| crystal | symmetry | functional | result |
|---|---|---|---|
| HfMnCo4 | F-43m | ML-DFT (r2SCAN) | enthalpy of formation -0.23 eV/atom |
| ZnScGeN₃ (110) | No. 20 | ML-DFT (r2SCAN) | γ_surf 1.63 J m-2 |